Machine-learning estimates for real and hypothetical materials (not simulated directly).

## ScTaSi2O8 [I-4m2]
ML-r²SCAN results
longitudinal piezoelectric e constant maximised over direction: 0.5 C m⁻²

## Sc8Ni3Sb2Ru3 [P4, no. 75]
ML-r²SCAN results
imaginary part of the interband dielectric function at 0.5 eV: 69

## Y12ZnCu6 [P1, no. 1]
ML-r²SCAN results
imaginary part of the interband dielectric function at 1 eV: 39

## V3Sb2 [R-3m]
ML-r²SCAN results
spontaneous magnetization: 0.00 T